- Nb4W3Mo4 (C2/m, #12): ML-HSE06 predicted Eg 0.00 eV